# Approximate values from a learned model for materials that may not exist

When glassy lanthanum niobium oxide (La0.7Nb0.3O1.8) is calculated with ML-r2SCAN (remark: a learned potential made the glass), the low-frequency dielectric constant is 24.4.

When glassy tin gallium hafnium oxide (Sn0.51Ga0.36Hf0.13O1.82) is calculated with ML-r2SCAN (remark: a learned potential made the glass), the low-frequency dielectric constant is 14.2.

We ran ML-r2SCAN on glassy La28.8B14.2O42.2N14.8 (remark: a learned potential made the glass) and found that its low-frequency dielectric constant is 21.8.

When glassy zirconium lanthanum hafnium phosphorus oxide (Zr0.32La0.24Hf0.24P0.2O1.98) is calculated with ML-r2SCAN (remark: a learned potential made the glass), the low-frequency dielectric constant is 17.5.

We ran ML-r2SCAN on glassy tantalum zirconium aluminum silicon oxide (Ta0.53Zr0.27Al0.16Si0.04O2.185) (remark: a learned potential made the glass) and found that its low-frequency dielectric constant is 16.8.

When amorphous Nb53Ca36Hf11 oxide is calculated with ML-r2SCAN (remark: a learned potential made the glass), the low-frequency dielectric constant is 18.4.

We ran ML-r2SCAN on amorphous Ta94Zr6 oxide (remark: a learned potential made the glass) and found that its low-frequency dielectric constant is 19.6.

When glassy scandium niobium phosphorus oxide (Sc0.62Nb0.22P0.16O1.88) is calculated with ML-r2SCAN (remark: a learned potential made the glass), the low-frequency dielectric constant is 17.3.